Surrogate-model predictions

estimated HSE06 run on zinc-blende SiGe (space group F-43m), interstitial K as a nearest neighbour of B occupying one Si site, an ordered alloy finished: neutral-state association energy = 1.46 eV
ML-HSE06 run on HfZrO4 (space group Pc), nearest-neighbor pair of a vacant Hf site and Y substituting for Zr, an ordered alloy finished: reaction energy gain for Y_Zr(0) + v_Hf(0) → Y_Zr–v_Hf(0) = 0.95 eV
ML-HSE06 run on bulk 2H-MoS2, substitutional Li on the Mo site with O occupying one S site as its nearest neighbour finished: binding energy (positive if they attract) (Li_Mo(-3) + O_S(0) → Li_Mo–O_S(-3)) = 0.5 eV
ML-estimated HSE06 run on silicon, Ag at a site normally held by Si with one Zn atom in place of a host Si atom as its nearest neighbour finished: defect-pair binding energy for Ag_Si(+1) + Zn_Si(0) → Ag_Si–Zn_Si(+1) = 1.73 eV
estimated HSE06 run on diamond, first-neighbour pair formed by Ti occupying one C site and a single Sn atom replacing C finished: binding energy (positive if they attract) (Sn_C(0) + Ti_C(+1) + h⁺ → Sn_C–Ti_C(+2)) = 1.85 eV
estimated HSE06 run on bixbyite Y2O3, Ti_Y-Co_i complex finished: binding energy of the pair in charge state +1 = 0.55 eV
ML-predicted HSE06 run on zinc-blende GaAs, C_Ga-Ga_As complex finished: charge-neutral pair binding energy = 2.26 eV
estimated HSE06 run on wurtzite GaN, Cu on Ga's site next to O on N's site finished: binding energy (positive if they attract) (Cu_Ga(-1) + O_N(+1) → Cu_Ga–O_N(0)) = 1.02 eV
ML-HSE06 run on 4H-SiC, single C vacancy in the first coordination shell of a single Zn atom replacing C finished: binding energy of the neutral pair = 3.74 eV
ML-predicted HSE06 run on m-HfO2, complex of a Sr_Hf substitution and an extra, interstitial sodium atom finished: binding energy (positive if they attract) (Sr_Hf(-2) + Na_i(+1) → Sr_Hf–Na_i(-1)) = 0.66 eV
ML-estimated HSE06 run on hafnon (HfSiO4), Mn_i interstitial beside iodine in place of one oxygen atom finished: energy lowering upon pairing, I_O(+1) + Mn_i(+4) → I_O–Mn_i(+5) = -1.32 eV
surrogate HSE06 run on zircon (ZrSiO4), nearest-neighbour configuration of one Re atom in place of a host Si atom and a single Cu atom replacing Zr finished: reaction energy gain for Cu_Zr(-1) + Re_Si(+3) → Cu_Zr–Re_Si(+2) = 1.43 eV